Estimated by a model fitted to DFT

{"formula": "Cmmm Ta5B6(010) on F-43m GaAs(110)", "xc": "surrogate r2SCAN+rVV10", "remark": "this method failed a lab check: work of separation", "interface separation energy [J/m^2]": 2.05}
{"formula": "R-3m NaHoS2(10-14) on F-43m AgI(110)", "xc": "surrogate r2SCAN+rVV10", "interface separation energy [J/m^2]": 0.42}
{"formula": "PrH2 (110)/Nb3Ge (100) interface", "xc": "surrogate r2SCAN+rVV10", "interface separation energy [J/m^2]": 2.22}
{"formula": "HfC (100)/InGaAs2 (112) [zincblende (110)] interface", "xc": "surrogate r2SCAN+rVV10", "remark": "this method failed a lab check: work of separation", "interface separation energy [J/m^2]": 1.05}
{"formula": "film of Rh (111) on Ca-ended CaZrO3 (010)", "xc": "surrogate r2SCAN+rVV10", "remark": "this method failed a lab check: a work of adhesion's change between two substrates", "work of interfacial separation per unit area [J/m^2]": 1.36}
{"formula": "I-4 Zr3Te(110) on R3m MoS2(0001)", "xc": "surrogate r2SCAN+rVV10", "remark": "this method failed a lab check: work of separation", "interface separation energy [J/m^2]": 2.2}
{"formula": "HfRu (111)/ZrB2 (10-11) interface", "xc": "surrogate r2SCAN+rVV10", "interface separation energy [J/m^2]": 4.06}
{"formula": "TmIn3 (111)/TaB2 (10-12) interface", "xc": "surrogate r2SCAN+rVV10", "interface separation energy [J/m^2]": 2.76}
{"formula": "Pd (111)/CuMnAs (001) interface", "xc": "surrogate r2SCAN+rVV10", "interface separation energy [J/m^2]": 3.94}
{"formula": "Nb3Au (110)/TiGa3 (112) interface", "xc": "surrogate r2SCAN+rVV10", "interface separation energy [J/m^2]": 3.6}
{"formula": "HgF2 (110)/SmSI (0001) interface", "xc": "surrogate r2SCAN+rVV10", "interface separation energy [J/m^2]": 0.28}
{"formula": "I4/mcm Co2B(101) on Fm-3m ZrC(100)", "xc": "surrogate r2SCAN+rVV10", "interface separation energy [J/m^2]": 3.51}
{"formula": "hexagonal Co (0001)/KErTe2 (11-20) interface", "xc": "surrogate r2SCAN+rVV10", "remark": "this method failed a lab check: work of separation", "interface separation energy [J/m^2]": 1.37}
{"formula": "YB4 (100)/BaMoO4 (112) interface", "xc": "surrogate r2SCAN+rVV10", "remark": "this method failed a lab check: work of separation", "interface separation energy [J/m^2]": 1.21}
{"formula": "RhSi (100)/AgAlTe2 (101) interface", "xc": "surrogate r2SCAN+rVV10", "remark": "this method failed a lab check: work of separation", "interface separation energy [J/m^2]": 1.06}
{"formula": "HoHg (111)/tetragonal GeO2 (101) interface", "xc": "surrogate r2SCAN+rVV10", "remark": "this method failed a lab check: work of separation", "interface separation energy [J/m^2]": 3.76}
{"formula": "Ti3B4 (001)/IrF3 (01-12) interface", "xc": "surrogate r2SCAN+rVV10", "remark": "this method failed a lab check: work of separation", "interface separation energy [J/m^2]": 3.38}
{"formula": "TaNi2 (112)/ZrSiO4 (110) interface", "xc": "surrogate r2SCAN+rVV10", "remark": "this method failed a lab check: work of separation", "interface separation energy [J/m^2]": 1.37}
{"formula": "Fm-3m YB12(111) on Pm-3m PrHg(111)", "xc": "surrogate r2SCAN+rVV10", "interface separation energy [J/m^2]": 3.41}
{"formula": "P42/ncm AuI(001) on C2/m Ga4GeO8(001)", "xc": "surrogate r2SCAN+rVV10", "interface separation energy [J/m^2]": 0.29}
{"formula": "Pm-3m SrHg(111) on P6/mmm NbB2(0001)", "xc": "surrogate r2SCAN+rVV10", "interface separation energy [J/m^2]": 2.64}
{"formula": "Pb(001) on Sn-ended SrSnO3(010) (orthorhombic perovskite structure)", "xc": "surrogate r2SCAN+rVV10", "remark": "this method failed a lab check: a work of adhesion's change between two substrates", "work of interfacial separation per unit area [J/m^2]": 0.91}
{"formula": "Cs2GeF6 (111)/4H SiC (0001)A interface", "xc": "surrogate r2SCAN+rVV10", "interface separation energy [J/m^2]": 0.75}
{"formula": "RbTmO2 (0001)/SrHfO3 (001) interface", "xc": "surrogate r2SCAN+rVV10", "interface separation energy [J/m^2]": 0.29}
{"formula": "C2/m TaSb2(001) on F-43m GaAs(100)", "xc": "surrogate r2SCAN+rVV10", "remark": "this method failed a lab check: work of separation", "interface separation energy [J/m^2]": 2}
{"formula": "Lu (0001)/6H SiC (0001)A interface", "xc": "surrogate r2SCAN+rVV10", "remark": "this method failed a lab check: work of separation", "interface separation energy [J/m^2]": 4.71}
{"formula": "I4/m Ti5Te4(100) on Fm-3m ThN(100)", "xc": "surrogate r2SCAN+rVV10", "interface separation energy [J/m^2]": 0.77}
{"formula": "I4/mcm Ta5Ge3(110) on R3m GeTe(11-20)", "xc": "surrogate r2SCAN+rVV10", "remark": "this method failed a lab check: work of separation", "interface separation energy [J/m^2]": 2.3}
{"formula": "NbPd3 (001)/PtF4 (010) interface", "xc": "surrogate r2SCAN+rVV10", "remark": "this method failed a lab check: work of separation", "interface separation energy [J/m^2]": 4.27}
{"formula": "Pnma MoGe2(100) on Pm-3m Ni3Si(100)", "xc": "surrogate r2SCAN+rVV10", "interface separation energy [J/m^2]": 4.13}
{"formula": "KMgF3 (100)/SrTiO3 (110) interface", "xc": "surrogate r2SCAN+rVV10", "interface separation energy [J/m^2]": 0.77}
{"formula": "Fm-3m ZrB12(100) on Pm-3m Cu3Au(110)", "xc": "surrogate r2SCAN+rVV10", "interface separation energy [J/m^2]": 3.65}